Crystal; Space group; Functional; Result
CsCuZrTe₂S; Cmcm; ML-r2SCAN+rVV10; interband ε2 at 1.25 eV 5.17
MgZr₄InGe₂; P6̄m2; ML-r²SCAN; Poisson's ratio (μ) 0.279
PdPtAl₃; P3m1; ML-r²SCAN; CIELAB lightness 72.5
Ba₃YBi₄; Cmmm; ML-r2SCAN+rVV10; solar absorptance at zero transmittance 61.1 %